* RhSrI (I4/mmm): ML-r2SCAN+rVV10 daylight through a 10 nm film 47.0 %
* RuCuZn2 (Fm-3m): ML-r2SCAN interband ε2 (2 eV) 16.8
* W5Fe16V3Ti14Ta2 (P-3): ML-r2SCAN absorption of a small sphere in water (400 to 700 nm) 10.1 μm²/μm³
* Fe2TiC (P4/nmm): ML-r2SCAN absorption of a small sphere in water (700 to 1350 nm) 4.38 μm²/μm³
* Ga6Rh4Ca (P-6m2): ML-r2SCAN reflectance (dip in reflectance) 54.1 %
* Mg2SiMoN4 (P-1): ML-r2SCAN total infrared intensity 9577 km/mol
* C7H7CaNO6 (C2/c): ML-r2SCAN+rVV10 hole density of states mass 7.9 m_e
* Sr2Co6GeBi (C2/m): ML-r2SCAN interband ε2 (5 eV) 5.72
* Ca2BiGaS5 (Cmc21): ML-r2SCAN+rVV10 formation energy with spin-orbit coupling -1.41 eV/atom
* In2GeBr2N2 (I4/mmm): ML-r2SCAN+rVV10 distance to the next valence band 1.624 eV
* I41/a SrAu2O4(100) on P63/mmc MoSe2(0001): ML-r2SCAN+rVV10 shortest distance across 2.21 Å
* Y7Sr7K8Cs2Br45 (F222): ML-r2SCAN shifted to the HSE06 gap + spin-orbit coupling direct absorption at 589 nm 0.0 per μm
* Ru9MnTi2 (P4/mmm): ML-r2SCAN largest spin moment within a sphere 3.30 μB
* Ag5SbS4 (Cmc21): ML-r2SCAN+rVV10 and r2SCAN hole polaron binding 26.4 meV
* Cr6TeAs9Se2O36 (C2): ML-r2SCAN+U electron density of states mass 5.1 m_e
* LiCs5Cl6 (C2/m): ML-r2SCAN + spin-orbit coupling conduction spin splitting coefficient α 0.0000 eV Å